{"formula": "Li2CrIrWO8", "sg": "P1", "case": "at 300 K", "xc": "ML-r²SCAN+U", "100 × τ_4ph⁻¹/τ_total⁻¹ for heat-carrying modes": 4.37}
{"formula": "C6H16I2N2Pt", "sg": "No. 15", "xc": "ML-HSE06", "predicted band gap with SOC [eV]": 3.09}
{"formula": "Au(001) on CaO(110) (rock salt structure)", "xc": "ML-r²SCAN+rVV10", "interfacial distance [angstrom]": 2.39}
{"formula": "Ba3Ti2Ge(BSe3)6", "sg": "P-1", "xc": "ML-r2SCAN", "net magnetization [μB/atom]": 0.000}
{"formula": "NaPbGaF6", "sg": "P312", "xc": "ML-r2SCAN", "energy separation to the next conduction band [eV]": 1.64}
{"formula": "Nb10Ge6P", "sg": "No. 162", "xc": "ML-r2SCAN", "reflectance at 450 nm [%]": 48.5}
{"formula": "PdTa2O4", "sg": "Fd-3m", "xc": "ML-r²SCAN+U", "mass density [g/cm³]": 9.8}
{"formula": "Mg2Si2AsSb3", "sg": "C2", "xc": "ML-r2SCAN", "maximum longitudinal piezoelectric coefficient d33* [pC/N]": 1.4}
{"formula": "BaSr2TlO4F", "sg": "No. 140", "case": "Rh at the F position", "xc": "ML-r²SCAN with HSE06 band edges", "remark": "further charges may be stable", "acceptor level (0/-) below Ec [eV]": 1.32}
{"formula": "cubic SrF2(110)/hexagonal BN(0001) interface", "xc": "ML-r²SCAN+rVV10", "shortest interatomic distance across the interface [angstrom]": 3.00}
{"formula": "Mg3Al8Si3P14", "sg": "No. 6", "xc": "ML-r2SCAN", "ionic dielectric constant": 2.35}
{"formula": "Hf3ZnC2", "sg": "P63/mmc", "xc": "ML-r2SCAN", "cohesive energy [eV/atom]": 6.81}
{"formula": "ordered Au2Al0.5In0.5Bi", "sg": "No. 139", "xc": "ML-r²SCAN+rVV10", "interband ε2 at 1.5 eV": 29.8}
{"formula": "Ca2RhGe2", "sg": "No. 225", "xc": "ML-r2SCAN", "imaginary relative permittivity (2nk) at 633 nm": 15.3}
{"formula": "Sc4Zr3MoSb8", "sg": "No. 166", "xc": "ML-r2SCAN", "mass density [g/cm³]": 6.48}
{"formula": "Nd5ON4", "sg": "Immm", "xc": "ML-r2SCAN", "first (lowest) plasmon energy [eV]": 1.3}